{"compound": "PbTiO3/KNbO3 interface, (001) orientation, at the in-plane lattice constant of BiScO3", "method": "an ML model of a dielectric-dependent hybrid with spin–orbit coupling", "remark": "this method failed a lab check", "valence band discontinuity ΔE_v (positive if higher in PbTiO3) [eV]": 0.86}
{"compound": "H-terminated diamond(110) with a ZrRh3 overlayer", "method": "ML-r2SCAN", "interfacial energy σ [J/m²]": 1.02}